Surrogate-model predictions

ML-estimated r2SCAN+rVV10 run on P63/mmc Cr2AlC(10-10) on P-3m1 Sb2Te(0001) finished: work of separation per unit area = 0.95 J/m2